Estimated by a model fitted to DFT

Pm-3n V3Sn(100) on P6/mmm TaB2(10-12); ML-estimated r2SCAN+rVV10; separation work: 4.06 J/m²
Sr(001)–TiSi-terminated Ti5Si3(10−11) interface; ML-estimated r2SCAN+rVV10 (remark: this method has passed no lab check, and failed one on pairs that react); ideal work of separation (W_sep): 1.75 J/m²
MnGa(001) on top of AgGaSe2(110); ML-estimated r2SCAN+rVV10 (remark: this method failed a lab check: work of separation); separation work: 2.02 J/m²
YbSi2(11-21) on top of NaHoS2(10-14); ML-estimated r2SCAN+rVV10 (remark: this method failed a lab check: work of separation); separation work: 0.86 J/m²
Sc(0001)–C54-type TiSi2(001) interface; ML-estimated r2SCAN+rVV10 (remark: this method has passed no lab check, and failed one on pairs that react); ideal work of separation (W_sep): 3.37 J/m²
GaPO4(10-12) on top of BeS(110); ML-estimated r2SCAN+rVV10; separation work: 1.07 J/m²
monoclinic MoO2(010) on top of Nb2GaC(0001); ML-estimated r2SCAN+rVV10; separation work: 3.9 J/m²
Cr3C2(101) on top of IrO2(100); ML-estimated r2SCAN+rVV10; separation work: 3.82 J/m²
SmRh(110) on top of PbF2(111); ML-estimated r2SCAN+rVV10 (remark: this method failed a lab check: work of separation); separation work: 1.67 J/m²
HoHg(100) on top of Pd(111); ML-estimated r2SCAN+rVV10; separation work: 4.38 J/m²
Ti3AlC2(0001) on top of HfRu(111); ML-estimated r2SCAN+rVV10; separation work: 4.59 J/m²
TaB(010) on top of PtGe2(101); ML-estimated r2SCAN+rVV10; separation work: 4.14 J/m²
4H SiC(0001)A on top of MnPS3(001); ML-estimated r2SCAN+rVV10; separation work: 1.37 J/m²
Co2B(101) on top of β-MoTe2(001); ML-estimated r2SCAN+rVV10; separation work: 1.24 J/m²
Fd-3m LaRh2(110) on Fm-3m Ac(100); ML-estimated r2SCAN+rVV10; separation work: 3.09 J/m²
Fm-3m Ir(111) on P63/mmc Pm(0001); ML-estimated r2SCAN+rVV10; separation work: 4.42 J/m²
Be(0001) on top of Tm(10-10); ML-estimated r2SCAN+rVV10; separation work: 2.91 J/m²
PrMg(110) on top of RuSi(110); ML-estimated r2SCAN+rVV10 (remark: this method failed a lab check: work of separation); separation work: 3.16 J/m²
Pt2Si(101) on top of AlB2(10-11); ML-estimated r2SCAN+rVV10; separation work: 2.52 J/m²
LiCoO2(10-14) on top of RbLuS2(0001); ML-estimated r2SCAN+rVV10; separation work: 0.31 J/m²
TaC(100) on top of MgPdF6(01-12); ML-estimated r2SCAN+rVV10 (remark: this method failed a lab check: work of separation); separation work: 2.27 J/m²
CuS2(110) on top of WC(10-10); ML-estimated r2SCAN+rVV10; separation work: 1.75 J/m²
Ni2Ge(100) on top of Pt(111); ML-estimated r2SCAN+rVV10; separation work: 3.61 J/m²
ZrNi3(10-11) on top of Pd7Se4(110); ML-estimated r2SCAN+rVV10; separation work: 3.73 J/m²
Au(111) on top of Ba2Nb5O9(001); ML-estimated r2SCAN+rVV10; separation work: 1.61 J/m²
Ni3N(0001) on top of IrO2(101); ML-estimated r2SCAN+rVV10; separation work: 3.3 J/m²
KAuO2(011) on top of Ge(111); ML-estimated r2SCAN+rVV10; separation work: 1.44 J/m²
cubic GeTe(100) on top of MgS(100); ML-estimated r2SCAN+rVV10; separation work: 0.29 J/m²
CoGa3(001) on top of Na2PtO2(010); ML-estimated r2SCAN+rVV10 (remark: this method failed a lab check: work of separation); separation work: 1.32 J/m²
Pm-3m TbMg(100) on P-6m2 MoC(10-10); ML-estimated r2SCAN+rVV10; separation work: 3.94 J/m²
YB2(10-11) on top of Gd2BiO2(101); ML-estimated r2SCAN+rVV10; separation work: 1.67 J/m²
HfN(100) on top of LiGa(111); ML-estimated r2SCAN+rVV10; separation work: 1.24 J/m²